Neural-network predictions for possibly hypothetical materials (not simulated directly).

When V3Sb/Si(100), with interfacial Ti is calculated with ML-r²SCAN, the interface energy E_int is 0.65 J/m².
We ran ML-r²SCAN on Yb3Ge5/N-terminated diamond(110) and found that its interface energy E_int is 5.07 J/m².